Machine-learning estimates, not calculations

{"formula": "Sc2C(0001) (P-3m1)/NiSi(111) (Pnma)", "xc": "ML-predicted r²SCAN+rVV10", "interface separation energy [J/m²]": 3.52}
{"formula": "TaP(103) (I4_1md)/In(001) (I4/mmm)", "xc": "ML-predicted r²SCAN+rVV10", "interface separation energy [J/m²]": 1.3}
{"formula": "ThRh3(100) (Pm-3m)/YbPd(110) (Pm-3m)", "xc": "ML-predicted r²SCAN+rVV10", "interface separation energy [J/m²]": 3.43}
{"formula": "TaSe3(001) (P2_1/m)/HgIn(01-12) (R-3m)", "xc": "ML-predicted r²SCAN+rVV10", "interface separation energy [J/m²]": 0.72}